Output of a DFT surrogate for known or invented materials (not simulated directly):

Q: What does ML-r2SCAN+rVV10 give for La3Sc2Se6 (R-3m, No. 166)?
A: The bulk modulus is 52 GPa.

Q: What does ML-r2SCAN give for Ba2AgAuO4 (C2/m)?
A: The bulk modulus is 72 GPa.